Machine-learning estimates, not calculations

orthorhombic Cr3C2(100)/hexagonal WC(10-10); surrogate r²SCAN+rVV10; work of separation 5.35 J/m²
cubic ScS(100)/tetragonal SnO2(100); surrogate r²SCAN+rVV10 (remark: this method failed a lab check: work of separation); work of separation 2.08 J/m²
hexagonal NbN(10-11)/cubic Ca(100); surrogate r²SCAN+rVV10; work of separation 2.33 J/m²
cubic Ge(111)/orthorhombic Pb3O4(110); surrogate r²SCAN+rVV10; work of separation 1.04 J/m²
R-3m Bi(01-12) on Pm-3m ScAl3(100); surrogate r²SCAN+rVV10; work of separation 1.46 J/m²
Al3Sc(111)/MoSi2(110) (molybdenum disilicide type) stack; surrogate r²SCAN+rVV10 (remark: this method has passed no lab check, and failed one on pairs that react); work of separation 2.79 J/m²
hexagonal MgB2(10-11)/cubic TmAu(111); surrogate r²SCAN+rVV10; work of separation 2.4 J/m²
anti-ThCr2Si2-type Gd2BiO2(101)/CrB-type TaB(001); surrogate r²SCAN+rVV10; work of separation 2.21 J/m²
cubic LaSb(100)/rock-salt LiI(100); surrogate r²SCAN+rVV10 (remark: this method failed a lab check: work of separation); work of separation 0.31 J/m²
tetragonal TaO2(101)/fcc Ni(100); surrogate r²SCAN+rVV10; work of separation 3.28 J/m²
orthorhombic Si2CN4(100)/rock-salt NaI(100); surrogate r²SCAN+rVV10; work of separation 0.48 J/m²
Pt(001)/N-terminated Ta2N(0001) (ε-Fe2N type) stack; surrogate r²SCAN+rVV10 (remark: this method has passed no lab check, and failed one on pairs that react); work of separation 2.8 J/m²